Surrogate-model predictions for possibly hypothetical materials.

According to ML-DFT-r2SCAN, non-crystalline Ta₀.₅₂Si₀.₂₉Bi₀.₁₉O₂.₁₆₅ (remark: a learned potential made the glass) has a low-frequency dielectric constant of 14.0.
According to ML-DFT-r2SCAN, non-crystalline Zr₀.₆Ti₀.₃₃Hf₀.₀₇O₂ (remark: a learned potential made the glass) has a low-frequency dielectric constant of 25.1.
At the ML-DFT-r2SCAN level, amorphous Si58La36Mg6 oxynitride with 19% N (remark: a learned potential made the glass) shows a low-frequency dielectric constant of 13.2.
According to ML-DFT-r2SCAN, amorphous Ta57In43 oxide (remark: a learned potential made the glass) has a low-frequency dielectric constant of 17.8.
According to ML-DFT-r2SCAN, non-crystalline Si₀.₇₈Ti₀.₂₂O₂ (remark: a learned potential made the glass) has a low-frequency dielectric constant of 5.24.
At the ML-DFT-r2SCAN level, amorphous Ti73Al9Sb9Zr9 oxide (remark: a learned potential made the glass) shows a low-frequency dielectric constant of 25.6.
At the ML-DFT-r2SCAN level, non-crystalline Sn₀.₈₈Si₀.₁₂O₂ (remark: a learned potential made the glass) shows a low-frequency dielectric constant of 13.5.
According to ML-DFT-r2SCAN, amorphous 26.5B2O3-23.9In2O3-20.5Al2O3-29.1TeO2 (mol%) (remark: a learned potential made the glass) has a low-frequency dielectric constant of 10.4.
According to ML-DFT-r2SCAN, non-crystalline Hf₀.₅₈La₀.₄₂OxNy (N/(N+O) = 0.37) (remark: a learned potential made the glass) has a low-frequency dielectric constant of 24.4.
According to ML-DFT-r2SCAN, amorphous Si77Al16Mo7 oxide (remark: a learned potential made the glass) has a low-frequency dielectric constant of 4.50.
At the ML-DFT-r2SCAN level, amorphous 69.5ZrO2-22La2O3-8.5HfO2 (mol%) (remark: a learned potential made the glass) shows a low-frequency dielectric constant of 24.3.
According to ML-DFT-r2SCAN, non-crystalline Si₀.₉₄B₀.₀₆OxNy (N/(N+O) = 0.85) (remark: a learned potential made the glass) has a low-frequency dielectric constant of 7.8.
According to ML-DFT-r2SCAN, non-crystalline Ge₂₆S₁₄Sb₂₆Se₃₄ (remark: a learned potential made the glass) has a low-frequency dielectric constant of 21.4.
According to ML-DFT-r2SCAN, non-crystalline Ge₁₂Si₄₈Te₄₀ (remark: a learned potential made the glass) has a low-frequency dielectric constant of 14.7.
According to ML-DFT-r2SCAN, non-crystalline Zn₀.₃₁Al₀.₃₁Ba₀.₂₅Si₀.₁₃O₁.₂₈₅ (remark: a learned potential made the glass) has a low-frequency dielectric constant of 10.6.
At the ML-DFT-r2SCAN level, non-crystalline W₀.₇₈Si₀.₁₆La₀.₀₆O₂.₇₅ (remark: a learned potential made the glass) shows a low-frequency dielectric constant of 9.8.
At the ML-DFT-r2SCAN level, non-crystalline Zn₀.₇₁Ga₀.₂₂In₀.₀₇O₁.₁₄₅ (remark: a learned potential made the glass) shows a low-frequency dielectric constant of 12.4.
According to ML-DFT-r2SCAN, amorphous B48Si44N8 oxide (remark: a learned potential made the glass) has a low-frequency dielectric constant of 3.72.
According to ML-DFT-r2SCAN, non-crystalline Ga₁₀Ge₃₄Se₂₅Te₃₁ (remark: a learned potential made the glass) has a low-frequency dielectric constant of 20.4.
At the ML-DFT-r2SCAN level, amorphous Ti59Hf28Si13 oxide (remark: a learned potential made the glass) shows a low-frequency dielectric constant of 20.5.
At the ML-DFT-r2SCAN level, amorphous Pt63B37 oxynitride with 47% N (remark: a learned potential made the glass) shows a low-frequency dielectric constant of 13.5.
According to ML-DFT-r2SCAN, amorphous Hf72Si13Lu10Nb5 oxide (remark: a learned potential made the glass) has a low-frequency dielectric constant of 16.4.
According to ML-DFT-r2SCAN, non-crystalline Hf₀.₅₉La₀.₂₆Al₀.₁₅O₁.₇₉₅ (remark: a learned potential made the glass) has a low-frequency dielectric constant of 19.4.
At the ML-DFT-r2SCAN level, non-crystalline As₁₇Ge₃₆Se₁₇Te₃₀ (remark: a learned potential made the glass) shows a low-frequency dielectric constant of 20.0.
At the ML-DFT-r2SCAN level, non-crystalline Zn₀.₆₂Si₀.₃P₀.₀₈O₁.₄₂ (remark: a learned potential made the glass) shows a low-frequency dielectric constant of 8.6.
At the ML-DFT-r2SCAN level, non-crystalline Al₀.₆₇B₀.₃₃OxNy (N/(N+O) = 0.39) (remark: a learned potential made the glass) shows a low-frequency dielectric constant of 7.9.
At the ML-DFT-r2SCAN level, non-crystalline Si₀.₈₅P₀.₁₅OxNy (N/(N+O) = 0.43) (remark: a learned potential made the glass) shows a low-frequency dielectric constant of 5.76.
At the ML-DFT-r2SCAN level, non-crystalline Ta₀.₉Lu₀.₁O₂.₄ (remark: a learned potential made the glass) shows a low-frequency dielectric constant of 18.1.
According to ML-DFT-r2SCAN, non-crystalline Si₀.₇₁Sc₀.₁₅P₀.₁₄O₁.₉₉₅ (remark: a learned potential made the glass) has a low-frequency dielectric constant of 4.95.
At the ML-DFT-r2SCAN level, non-crystalline Sr₀.₅₂Mg₀.₄₈O (remark: a learned potential made the glass) shows a low-frequency dielectric constant of 12.5.
At the ML-DFT-r2SCAN level, non-crystalline In₀.₅₈P₀.₂₃Sn₀.₁₉O₁.₈₂₅ (remark: a learned potential made the glass) shows a low-frequency dielectric constant of 12.8.
According to ML-DFT-r2SCAN, non-crystalline Zr₀.₇Ba₀.₃O₁.₇ (remark: a learned potential made the glass) has a low-frequency dielectric constant of 19.3.